Compound & Space group & Case & Method & Remark & Result \\
\hline
SnSr$_2$K$_4$P$_4$ & Cc & - & ML-r2SCAN+rVV10 & - & predicted E$_{gap}$ 1.12 eV \\
Au$_2$CuMg$_5$ & I4/mmm & - & ML-DFT (r2SCAN) & - & E$_f$ -0.33 eV/atom \\
Rb$_9$KTe$_6$As$_2$S$_3$ & P2$_1$/m & - & ML-r2SCAN+rVV10 & - & direction-averaged phonon thermal conductivity of the isotopically pure crystal at room temperature from the Boltzmann transport equation with r2SCAN 0.34 W m⁻¹ K⁻¹ \\
indium lutetium silicon oxide glass (In$_{0.58}$Lu$_{0.23}$Si$_{0.19}$O$_{1.595}$) & - & - & ML-DFT (r2SCAN) & a learned potential made the glass & ε(0) 13.5 \\
Bi2MgTe4 & R-3m & Mg and Te on each other's sites, charge: 0 & ML-r2SCAN+rVV10 & - & site-exchange energy for two neighboring atoms 2.86 eV \\
tin magnesium silicon oxide glass (Sn$_{0.66}$Mg$_{0.18}$Si$_{0.16}$O$_{1.82}$) & - & - & ML-r2SCAN+rVV10 & a learned potential made the glass & Young's modulus of elasticity 116 GPa \\
A15 tungsten & - & dilute limit of Si doping & ML-DFT (r2SCAN) & - & heat of solution with respect to the pure elemental solute 0.19 eV \\
α-cuprous aluminum tetrachloride & - & H interstitial & ML-hybrid DFT (HSE06) & further charges may be stable & E(+/0) - E$_{VBM}$ 1.27 eV \\
Ca2TiRuO6 & P21/c & - & ML-DFT (r2SCAN) & - & G 92 GPa \\
Ag$_2$GeS$_3$(100) & Imm2 & - & ML-DFT (r2SCAN) & - & E$_{surf}$ 0.26 J m⁻² \\
InOs$_2$Sr$_8$ & C2/m & - & ML-DFT (r2SCAN) & - & E$_f$ 0.02 eV/atom \\
MnLiSi$_2$B$_{12}$ & Pnma & - & ML-DFT (LDA) & - & E$_f$ -0.14 eV/atom \\
Al$_{14}$Ca$_{11}$O$_{32}$ & C2 & substitutional F on the O site & ML-hybrid DFT (HSE06) & further charges may be stable & E(+/0) - E$_{VBM}$ 4.70 eV \\
Ni3Si on CdTe(001) & - & - & ML-r2SCAN with HSE06 band edges & this method failed a lab check & Schottky barrier to the conduction band 0.46 eV \\
RaO_x-inserted amorphous SiO$_2$/HfO$_2$ & - & - & ML-DFT (r2SCAN) & a learned potential made the glass; this method failed a lab check; the HfO2 is largely crystalline & change in threshold voltage -1.120 V \\
SiO$_2$/crystalline Pd$_3$Zr interface & - & - & ML-DFT (r2SCAN) & a learned potential made the glass & W$_{sep}$ (unrelaxed) 1.58 J m⁻² \\
CaMg$_4$O$_5$(31$\bar{2}$) & C2/m & - & ML-r2SCAN+rVV10 & - & ionization energy 4.85 eV \\
amorphous Ge77Y23 oxynitride with 27% N & - & - & an ML model of a learned potential & - & mass density ρ$_m$ 4.29 g/cm³ \\
Al$_2$Mo$_3$N & P4$_1$32 & Al–Mo exchange defect, charge: 0 & ML-DFT (r2SCAN) & - & site-exchange energy for two neighboring atoms 1.18 eV \\
arsenic telluride (As$_2$Te$_3$) & Pnma & (121) surface, from the bulk band edges & ML-hybrid DFT (HSE06) & - & ionization energy 5.07 eV \\
Tm3N2 & P-3m1 & - & ML-DFT (r2SCAN) & - & free-carrier plasma frequency 3.41 eV \\
AgCoO2 & R-3m & - & ML-DFT (r2SCAN) & - & average linear thermal expansion coefficient at room temperature 6.4 ×10⁻⁶ K⁻¹ \\
amorphous Cu36Sn26Ga22In16 oxide & - & - & ML-r2SCAN+rVV10 & a learned potential made the glass & Young's modulus of elasticity 107 GPa \\
Ta$_4$BeMgO$_{12}$(010) & Cmmm & - & ML-DFT (r2SCAN) & - & r²SCAN adsorption energy of N 2.25 eV \\
BiGa$_2$Au$_9$ & P6/mmm & - & ML-DFT (r2SCAN) & - & free-carrier plasma frequency 5.32 eV \\
AlMg$_2$N$_2$(01$\bar{1}$2) & P$\bar{3}$m1 & - & an ML model of the study of adsorption in HSE06+D4 (starting from r2SCAN's structures) & - & ΔE_O* (HSE06+D4) -1.91 eV \\
GdCO & C2/m & - & ML-DFT (r2SCAN) & - & high-frequency dielectric constant 4.31 \\
Tm$_2$O$_3$/InP gate stack & - & - & ML-r2SCAN with hybrid band edges & a learned potential made the glass; this method failed a lab check; 4f levels left out & electron tunneling barrier 2.33 eV \\
C4H12Cl2MnS2 & P21/c & - & ML-r2SCAN+rVV10 & - & hole eff. mass 20.8 m₀ \\
Te-As-Sc glass (22 at.% As and 18 at.% Sc, balance Te) & - & - & an ML model of a learned potential & - & mass density ρ$_m$ 5.13 g/cm³ \\
1L MoSSe (Se side down)/MoSi$_2$(110) interface & - & - & ML-r2SCAN+rVV10 with HSE06 band edges & this method failed a lab check & Schottky barrier to the conduction band 0.65 eV \\
V(110) on a zircon-type ZrSiO$_4$(101) substrate & - & - & ML-r2SCAN+rVV10 with HSE06 band edges & - & Schottky barrier to the conduction band 1.88 eV \\